# Surrogate-model predictions (not calculations)

ML-DFT-r2SCAN gives a-Co0.65Ni0.35 (remark: a learned potential made the glass; the modulus is about 15% above a fully relaxed glass's) an elastic modulus of 148 GPa.

ML-r2SCAN+rVV10 predicts that glassy Zr0.79Ti0.08Si0.08Y0.05O1.98 (remark: a learned potential made the glass) has an elastic modulus of 132 GPa.

ML-r2SCAN with HSE06's shift predicts that glassy Se0.62Te0.16Ga0.12In0.1 (remark: a learned potential made the glass; this method failed a lab check) has a predicted E_g (Tauc) of 1.02 eV.

ML-DFT-r2SCAN predicts that LaBiSbO6 [P-1] has a modulus of rigidity of 47.7 GPa.

ML-DFT-r2SCAN gives the (100) surface of W2AlSi3 [P4mm] an E_surf of 2.49 J/m2.

ML-DFT-r2SCAN gives glassy Ga0.49Si0.25Mg0.19Ti0.07O1.57 (remark: a learned potential made the glass) a formation energy per atom of -2.64 eV/atom.

ML-r2SCAN+rVV10 gives cubic AlP(111)A on a rhombohedral YOF(0001) substrate (remark: this method failed a lab check) an ideal work of separation (W_sep) of 0.98 J/m2.

ML-DFT-r2SCAN predicts that a V_Fe^{0} center in trigonal Fe3Sc2Si6 [No. 164] (Fe-rich limit) has a defect formation energy of 1.33 eV.

ML-r2SCAN with HSE06's shift predicts that glassy Al0.56Si0.32P0.12O1.78 (remark: a learned potential made the glass; this method failed a lab check) has a predicted E_g (Tauc) of 6.43 eV.

ML-r2SCAN+rVV10 with HSE06 band edges predicts that ferroelectric orthorhombic ZrO2(100) deposited on tetragonal Ba2ZnN2(101), coincidence cell 4 has a valence-band edge of ZrO2 above that of Ba2ZnN2 of -3.96 eV.

ML-DFT-r2SCAN gives a (130)-oriented surface of orthorhombic Nb2Sr2O7 [No. 36] (from the bulk band edges) an E_vac − E_VBM of 6.09 eV.

ML-r2SCAN+rVV10 with HSE06 band edges gives cubic ScNiBi(110) covered by bcc Nb(110) (remark: this method failed a lab check) a barrier height Φ_Bn of 0.17 eV.